Machine-learning estimates, not calculations

Q: What does ML-predicted HSE06 give for a lithium-for-gallium substitution next to a niobium-for-gallium substitution (Li_Ga–Nb_Ga) in monoclinic gallia (remark: shallow levels aren't counted)?
A: The (+/2+) level's depth below the conduction band minimum is 3.58 eV.

Q: What does surrogate HSE06 give for a scandium-for-silicon substitution next to interstitial lithium (Sc_Si–Li_i) in 4H-carborundum (remark: shallow levels aren't counted)?
A: The donor ionization energy (0/+) is 3.02 eV.

Task: estimate the ML-estimated HSE06 result for Be on Sn's site next to Si on Sn's site in rutile SnO2 [P42/mnm] (remark: shallow levels aren't counted).
Answer: (−/0) level's depth below the conduction band minimum 1.52 eV

Task: estimate the estimated HSE06 result for C on Te's site next to interstitial Cu in zinc-blende CdTe [F-43m] (remark: shallow levels aren't counted).
Answer: (−/+) level's depth below the conduction band minimum 1.32 eV

Task: estimate the ML-estimated HSE06 result for Zn on Ge's site next to interstitial C in diamond-cubic Ge [Fd-3m] (remark: shallow levels aren't counted).
Answer: (−/0) level's depth below the conduction band minimum 0.46 eV

Task: estimate the ML-predicted HSE06 result for an iron-for-gallium substitution next to a manganese-for-gallium substitution (Fe_Ga–Mn_Ga) in wurtzite gallium(III) nitride (remark: shallow levels aren't counted).
Answer: (−/0) level's depth below the conduction band minimum 1.61 eV

Task: estimate the surrogate HSE06 result for a vacancy of Ge next to interstitial Cr in rutile GeO2 [P42/mnm] (remark: shallow levels aren't counted).
Answer: (2−/−) level's depth below the conduction band minimum 1.49 eV

Q: What does ML-HSE06 give for a sodium-for-indium substitution next to a vacancy on the oxygen sublattice (Na_In–V_O) in indium gallium zinc oxide [P2/m] (ordered alloy) (remark: shallow levels aren't counted)?
A: The donor ionization energy (0/+) is 2.66 eV.